Machine-learning estimates, not calculations

According to estimated HSE06, C on As's site next to Lu on B's site in cubic BAs has a binding energy of the pair in charge state -1 of 0.8 eV. At the surrogate HSE06 level, Ti on Hf's site next to interstitial Cu in monoclinic HfO2 (space group P21/c) shows a binding energy (Fermi level at the conduction band's bottom) of -0.08 eV.